1. Sr4Ni (I4/mmm): ML-DFT (r2SCAN) 44 component of the elastic stiffness tensor in Voigt notation 10.3 GPa
2. Sr2Au3ZnGa4 (P-4m2): ML-DFT (r2SCAN) 44 component of the elastic stiffness tensor in Voigt notation 30.4 GPa
3. MgCd2Sb2 (No. 164): ML-r2SCAN+rVV10 44 component of the elastic stiffness tensor in Voigt notation 14.0 GPa
4. Y2Sb5P2 (No. 123): ML-DFT (r2SCAN) 44 component of the elastic stiffness tensor in Voigt notation 11.9 GPa
5. ordered ZrSb0.5As0.25P0.25 (No. 164): ML-DFT (r2SCAN) 44 component of the elastic stiffness tensor in Voigt notation 108.9 GPa
6. NaBeVO4 (No. 63): ML-DFT (r2SCAN) 44 component of the elastic stiffness tensor in Voigt notation 40.7 GPa
7. La3In (No. 62): ML-DFT (r2SCAN) 44 component of the elastic stiffness tensor in Voigt notation 15.8 GPa
8. NiCo2Pt3 (No. 83): ML-DFT (r2SCAN) 44 component of the elastic stiffness tensor in Voigt notation 127.3 GPa
9. Hf2Ni14Bi6Sb3P2 (No. 12): ML-DFT (r2SCAN) 44 component of the elastic stiffness tensor in Voigt notation 41.1 GPa
10. TiGe2O6 (No. 15): ML-DFT (r2SCAN) 44 component of the elastic stiffness tensor in Voigt notation 53.3 GPa
11. CoMn3 (No. 59): ML-DFT (r2SCAN) 44 component of the elastic stiffness tensor in Voigt notation 59.2 GPa
12. V2Zn3SiPt6 (No. 152): ML-DFT (r2SCAN) 44 component of the elastic stiffness tensor in Voigt notation 76.7 GPa
13. Ca6AlCoRh2 (Cm): ML-DFT (r2SCAN) 44 component of the elastic stiffness tensor in Voigt notation 17.4 GPa
14. ScTi2Ni3 (No. 123): ML-DFT (r2SCAN) 44 component of the elastic stiffness tensor in Voigt notation 49.2 GPa
15. ordered Cd0.5Zn0.5Se (No. 33): ML-DFT (r2SCAN) 44 component of the elastic stiffness tensor in Voigt notation 18.1 GPa
16. Hf5BaMg6 (No. 65): ML-DFT (r2SCAN) 44 component of the elastic stiffness tensor in Voigt notation 50.8 GPa